{"formula": "Ti3Ru4", "sg": "C2/m, #12", "xc": "ML-DFT (r2SCAN)", "S-wave velocity VS [km s⁻¹]": 3.3}
{"formula": "MgRh2In", "sg": "Fm-3m, #225", "xc": "ML-DFT (r2SCAN)", "S-wave velocity VS [km s⁻¹]": 2.9}
{"formula": "Hf3Ta8Si6Te8S", "sg": "Pmmn, #59", "xc": "ML-DFT (r2SCAN)", "S-wave velocity VS [km s⁻¹]": 2.1}
{"formula": "Ag3ZrP4", "sg": "P-43m", "xc": "ML-r2SCAN+rVV10", "S-wave velocity VS [km s⁻¹]": 2.0}
{"formula": "Rb3La3Sn2PbSe9", "sg": "P1, #1", "xc": "ML-r2SCAN+rVV10", "S-wave velocity VS [km s⁻¹]": 1.7}
{"formula": "Cr5Rh6Sn", "sg": "Immm", "xc": "ML-DFT (r2SCAN)", "S-wave velocity VS [km s⁻¹]": 3.1}
{"formula": "Mn5Be4Ni10O21", "sg": "R-3m, #166", "xc": "ML-r2SCAN+U", "S-wave velocity VS [km s⁻¹]": 4.0}
{"formula": "Hf9Fe4Ge", "sg": "I4/mcm, #140", "xc": "ML-DFT (r2SCAN)", "S-wave velocity VS [km s⁻¹]": 2.0}
{"formula": "Mg14AlBi", "sg": "Amm2, #38", "xc": "ML-DFT (r2SCAN)", "S-wave velocity VS [km s⁻¹]": 2.6}
{"formula": "GeC", "sg": "F-43m, #216", "xc": "ML-DFT (r2SCAN)", "S-wave velocity VS [km s⁻¹]": 5.1}
{"formula": "W2TeSe2S", "sg": "P3m1", "xc": "ML-r2SCAN+rVV10", "S-wave velocity VS [km s⁻¹]": 2.0}
{"formula": "Nd2MgIr2", "sg": "P4/mbm, #127", "xc": "ML-DFT (r2SCAN)", "S-wave velocity VS [km s⁻¹]": 1.8}
{"formula": "Hf5Nb3Ga4NiIr3", "sg": "Fmmm, #69", "xc": "ML-DFT (r2SCAN)", "S-wave velocity VS [km s⁻¹]": 2.5}
{"formula": "Zr18Ta4In2N3", "sg": "C2/m, #12", "xc": "ML-DFT (r2SCAN)", "S-wave velocity VS [km s⁻¹]": 2.5}
{"formula": "ordered Mg0.5Hg0.5MnSe2", "sg": "I-42m, #121", "xc": "ML-r2SCAN+rVV10", "S-wave velocity VS [km s⁻¹]": 1.7}
{"formula": "VMn5Ga4", "sg": "P4/mmm", "xc": "ML-DFT (r2SCAN)", "S-wave velocity VS [km s⁻¹]": 2.6}
{"formula": "Y10TaTe10N3", "sg": "P4/mmm", "xc": "ML-r2SCAN+rVV10", "S-wave velocity VS [km s⁻¹]": 2.4}
{"formula": "Ba4SiAs4", "sg": "P42/nmc", "xc": "ML-r2SCAN+rVV10", "S-wave velocity VS [km s⁻¹]": 2.1}
{"formula": "Y2MgSn", "sg": "Amm2", "xc": "ML-DFT (r2SCAN)", "S-wave velocity VS [km s⁻¹]": 2.7}
{"formula": "Ca4TiGa4FeAs4", "sg": "Cm, #8", "xc": "ML-DFT (r2SCAN)", "S-wave velocity VS [km s⁻¹]": 2.8}
{"formula": "ordered ScSb0.75As0.25", "sg": "Cmmm, #65", "xc": "ML-r2SCAN+rVV10", "S-wave velocity VS [km s⁻¹]": 2.9}
{"formula": "MnBeGe", "sg": "P4/mmm, #123", "xc": "ML-DFT (r2SCAN)", "S-wave velocity VS [km s⁻¹]": 3.4}
{"formula": "Ca5Sn3H", "sg": "I4/mcm, #140", "xc": "ML-DFT (r2SCAN)", "S-wave velocity VS [km s⁻¹]": 2.6}
{"formula": "Ta6CoAl2", "sg": "P-62m, #189", "xc": "ML-DFT (r2SCAN)", "S-wave velocity VS [km s⁻¹]": 2.8}
{"formula": "CuTi3S6", "sg": "P-3m1, #164", "xc": "ML-r2SCAN+rVV10", "S-wave velocity VS [km s⁻¹]": 3.2}
{"formula": "Bi2In4S9", "sg": "P21/m, #11", "xc": "ML-r2SCAN+rVV10", "S-wave velocity VS [km s⁻¹]": 2.0}
{"formula": "Ca4Dy6Si15B8Rh19", "sg": "C2/c", "xc": "ML-DFT (r2SCAN)", "S-wave velocity VS [km s⁻¹]": 3.4}
{"formula": "Ca2CuAg3Te2S8", "sg": "Imma, #74", "xc": "ML-DFT (r2SCAN)", "S-wave velocity VS [km s⁻¹]": 2.1}
{"formula": "Pr5As2O10Br", "sg": "C2/m, #12", "xc": "ML-DFT (r2SCAN)", "S-wave velocity VS [km s⁻¹]": 2.5}
{"formula": "PuLaPd2Ga2", "sg": "P-3m1, #164", "xc": "ML-DFT (r2SCAN)", "S-wave velocity VS [km s⁻¹]": 1.4}
{"formula": "CoTa2S6", "sg": "Pm, #6", "xc": "ML-r2SCAN+rVV10", "S-wave velocity VS [km s⁻¹]": 2.2}
{"formula": "Nb3Fe4Al", "sg": "P4/mmm, #123", "xc": "ML-DFT (r2SCAN)", "S-wave velocity VS [km s⁻¹]": 3.0}